Machine-learning estimates, not calculations

Calculations on a F–H defect pair (F(i)–H(i)) in ferroelectric orthorhombic hafnium oxide with ML-HSE yield a complex binding energy (isolated defects minus complex) for F(i)^- + H(i)^+ → (F(i)-H(i))^0 of 0.56 eV.